| Compound | Method | Remark | Young's modulus E [GPa] |
|---|---|---|---|
| amorphous Zr58N31Ni11 | ML-r2SCAN meta-GGA | a learned potential made the glass; the modulus is about 15% above a fully relaxed glass's | 146 |
| melt-quenched amorphous C:H (47 at.% H, density 1.646 g/cm³) | ML-r²SCAN+rVV10 | a learned potential made the glass | 78 |
| amorphous iron-hafnium-silicon (71 at.% Fe, 14 at.% Hf and 15 at.% Si) | ML-r2SCAN meta-GGA | a learned potential made the glass; the modulus is about 15% above a fully relaxed glass's | 144 |
| amorphous Co69B24Cr7 | ML-r2SCAN meta-GGA | a learned potential made the glass; the modulus is about 15% above a fully relaxed glass's | 188 |
| melt-quenched amorphous In-Al-Sn-Ga-O (cation ratio In:Al:Sn:Ga = 33:28:24:15) | ML-r²SCAN+rVV10 | a learned potential made the glass | 124 |
| melt-quenched amorphous gallium-germanium-selenium (39 at.% Ga, 26 at.% Ge and 35 at.% Se) | ML-r²SCAN+rVV10 | a learned potential made the glass | 62 |
| melt-quenched amorphous tantalum-germanium-arsenic-tellurium (17 at.% Ta, 15 at.% Ge, 10 at.% As and 58 at.% Te) | ML-r²SCAN+rVV10 | a learned potential made the glass | 27 |
| melt-quenched amorphous Zr-Ta-Si-Nb-O (cation ratio Zr:Ta:Si:Nb = 56:37:4:3) | ML-r²SCAN+rVV10 | a learned potential made the glass | 115 |